Machine-learning estimates, not calculations

Formula  Functional  Remark  Ideal work of separation [J/m^2]
film of Zr2Si(101) (I4/mcm) on NbO(100) (Pm-3m)  ML-estimated r2SCAN+rVV10  -  3.08
film of PtGe2(101) (Pnnm) on RbCaF3(110) (Pm-3m)  ML-estimated r2SCAN+rVV10  this method failed a lab check: work of separation  0.57
film of HoHg(111) (Pm-3m) on VNi3(112) (I4/mmm)  ML-estimated r2SCAN+rVV10  -  3.23
Fm-3m Al(110) on F-43m GaSb(110)  ML-estimated r2SCAN+rVV10  this method failed a lab check: work of separation  0.94
film of Ta3Al2C(100) (P4132) on KHgF3(100) (Pm-3m)  ML-estimated r2SCAN+rVV10  this method failed a lab check: work of separation  4.22
film of Ag3PS4(010) (Pmn21) on RbHoSe2(0001) (R-3m)  ML-estimated r2SCAN+rVV10  -  0.31
film of NbGe2(10-10) (P6222) on Cu15Si4(110) (I-43d)  ML-estimated r2SCAN+rVV10  -  3.11
film of HfSi2(021) (Cmcm) on ThGe(100) (Fm-3m)  ML-estimated r2SCAN+rVV10  -  1.83
film of TaN(10-10) (P-62m) on SrAl4O7(001) (C2/c)  ML-estimated r2SCAN+rVV10  this method failed a lab check: work of separation  2.29
film of ThTe(110) (Pm-3m) on Cu(111) (Fm-3m)  ML-estimated r2SCAN+rVV10  -  2.19
Fm-3m YSe(100) on P6/mmm YCo5(10-10)  ML-estimated r2SCAN+rVV10  -  2.72
film of TiRu(110) (Pm-3m) on BiAlO3(11-20) (R3c)  ML-estimated r2SCAN+rVV10  this method failed a lab check: work of separation  3.73
film of HgIn(11-20) (R-3m) on Zr(0001) (P63/mmc)  ML-estimated r2SCAN+rVV10  -  2.65
film of LaCrO3(001) (Pnma) on ZnSiAs2(110) (I-42d)  ML-estimated r2SCAN+rVV10  -  1.73
film of Os(10-10) (P63/mmc) on CoB(001) (Pnma)  ML-estimated r2SCAN+rVV10  -  5.14
P6/mmm TaB2(10-12) on Fm-3m VN(100)  ML-estimated r2SCAN+rVV10  -  2.49
film of PdTe(10-10) (P63/mmc) on Bi4Se3(0001) (R-3m)  ML-estimated r2SCAN+rVV10  -  0.41
film of W(100) (Im-3m) on GaS(0001) (P63/mmc)  ML-estimated r2SCAN+rVV10  this method failed a lab check: work of separation  1.6
Fm-3m PrH2(111) on Im-3m Fe(110)  ML-estimated r2SCAN+rVV10  -  2.75
film of NbP(103) (I41md) on V3Si(110) (Pm-3n)  ML-estimated r2SCAN+rVV10  -  4.24
C2/m Nb6C5(021) on Pm-3m ThRh3(110)  ML-estimated r2SCAN+rVV10  -  4.22
P4/nmm LaCuOSe(102) on F-43m GaAs(100)  ML-estimated r2SCAN+rVV10  -  0.92
Fm-3m Rh(100) on C2/m ZnV2O6(201)  ML-estimated r2SCAN+rVV10  this method failed a lab check: work of separation  1.75
film of LaPt2(110) (Fd-3m) on MgO2H2(0001) (P-3m1)  ML-estimated r2SCAN+rVV10  this method failed a lab check: work of separation  1.12
film of YbHg(100) (Pm-3m) on Hf2Te(001) (C2/m)  ML-estimated r2SCAN+rVV10  -  1.47
film of LaBi(100) (Fm-3m) on PtSn2(110) (Fm-3m)  ML-estimated r2SCAN+rVV10  -  1.14
film of Pt(111) (Fm-3m) on BiOI(001) (P4/nmm)  ML-estimated r2SCAN+rVV10  this method failed a lab check: work of separation  0.61
film of FeNi(001) (P4/mmm) on BAs(100) (F-43m)  ML-estimated r2SCAN+rVV10  this method failed a lab check: work of separation  3.58
Pt(001) on PbF2(111) (fluorite structure)  ML-estimated r2SCAN+rVV10  this method failed a lab check: a work of adhesion's change between two substrates  0.85
film of Hf(10-11) (P63/mmc) on LaFeO3(110) (Pnma)  ML-estimated r2SCAN+rVV10  this method failed a lab check: work of separation  3.37
film of Fe3Si(111) (Fm-3m) on Au(111) (Fm-3m)  ML-estimated r2SCAN+rVV10  -  3.21
P63/mmc Sr(10-10) on Fm-3m Al(100)  ML-estimated r2SCAN+rVV10  -  1.47